Q: What does ML-r²SCAN shifted to the HSE06 gap give for triclinic Al₂Mg₈S₁₄Se₄Sn₇ (P1̄)?
A: The birefringence in the long-wavelength limit is 0.16.

Task: estimate the ML-r2SCAN result for V3Nb13 (Amm2).
Answer: product of resistivity and mean free path 7 ×10⁻¹⁶ Ω m²

Task: estimate the ML-r2SCAN result for rhombohedral Sc₂(CN₂)₃ (scandium carbodiimide) (R3̄c) (evaluated at temperature T = 300 K).
Answer: κ_lat 5 W/mK

Q: What does ML-r2SCAN give for CoAl2Si (I4/mmm)?
A: The energetic preference for ferromagnetism over the lowest-lying alternative ordering is -2 meV per magnetic atom.

Q: What does ML-r2SCAN give for PdCrCo (Amm2)?
A: The abs((N_↑ − N_↓)/(N_↑ + N_↓)) at EF is 1 %.

Q: What does ML-r²SCAN+rVV10 and HSE06 give for MoCuAsS (R3m)?
A: The highest thickness coupling coefficient k_t² is 0.4 %.

Task: estimate the ML-r2SCAN result for trigonal intermetallic YAu₂ZnAl₂ (P3̄m1).
Answer: CIE L* 78

Task: estimate the ML-r2SCAN result for Au3Ag5 (C2/m).
Answer: imaginary dielectric function ε2 (interband only) at 1.25 eV 4.1